Calculated results with some random noise added

Calculations on P substituting for Si paired with H in an interstitial position in 3C-SiC with approximate HSE06 yield a binding energy (positive if they attract) (between neutral defects) of 1 eV. Calculations on C substituting for O paired with S substituting for O in alpha-quartz SiO<sub>2</sub> with approximate HSE06 yield a binding energy (positive if they attract) (between neutral defects) of 0.86 eV. Calculations on Ca on Al's site next to Ca on Al's site in alpha-Al2O3 in R-3c with approximate HSE06 yield a binding energy (positive if they attract) (Fermi level at the conduction band's bottom) of -0.55 eV. With approximate HSE06, we obtain for As on Ga's site next to Cu on Ga's site in zinc-blende GaAs in F-43m a binding energy (positive if they attract) (Fermi level at the valence band's top) of 0.78 eV. With approximate HSE06, we obtain for Al substituting for Si paired with C substituting for N in beta-Si<sub>3</sub>N<sub>4</sub> a binding energy (positive if they attract) (Fermi level at mid-gap) of -0.98 eV. Calculations on Ca on La's site next to interstitial H in rhombohedral LaAlO3 in R-3c with approximate HSE06 yield a binding energy (positive if they attract) (between neutral defects) of 5.34 eV. Calculations on C on S's site next to a vacancy of Mo in 2H-MoS2 in P63/mmc with approximate HSE06 (remark: C_S–v_Mo can rearrange into a lower defect) yield a binding energy (positive if they attract) (between neutral defects) of 2.89 eV. With approximate HSE06, we obtain for La substituting for Hf paired with Ti substituting for Hf in ordered Hf<sub>0.5</sub>Zr<sub>0.5</sub>O<sub>2</sub> in Pc, no. 7 (chemically ordered alloy) a binding energy (positive if they attract) (between neutral defects) of 0.35 eV. With approximate HSE06, we obtain for Si substituting for Zr paired with Ti substituting for Zr in monoclinic ZrO<sub>2</sub> in P2<sub>1</sub>/c, no. 14 a binding energy (positive if they attract) (Si_Zr(0) + Ti_Zr(-1) → Si_Zr–Ti_Zr(-1)) of 0.66 eV. With approximate HSE06, we obtain for a substitutional C atom paired with a substitutional In atom in Si-I a binding energy (positive if they attract) (between neutral defects) of 0.43 eV. With approximate HSE06, we obtain for Si substituting for In paired with Zn substituting for Ga in CuAu-I ordered In<sub>0.5</sub>Ga<sub>0.5</sub>As in P-4m2, no. 115 (chemically ordered alloy) a binding energy (positive if they attract) (between neutral defects) of 1.02 eV. Calculations on C substituting for O paired with F substituting for O in HfO<sub>2</sub> in Pca2<sub>1</sub>, no. 29 with approximate HSE06 yield a binding energy (positive if they attract) (between neutral defects) of 2.49 eV.